Estimates, from a fitted model

Columns: ML-estimated band gap [eV]; ML-estimated formation enthalpy [eV/atom]; ML-estimated electronic dielectric constant
AlPO3.92Ge0.08: 7.7 -3.0 2.30
Sm2Zn4I3 (samarium zinc iodide): 1.7 -1.0 6.8
Cs2Te8Pd: 0.79 -0.46 12.5
Na0.9K0.1LiS: 4.0 -1.4 3.54
Ho21Cs6O34Cl: 5.3 -3.6 3.63
VCo2BiO6 (vanadium cobalt bismuth oxide): 1.9 -1.7 4.69
K2Bi8S1.3Se11.7: 0.53 -0.48 15.2
InAs0.47Sb0.53: 0.12 -0.20 13.5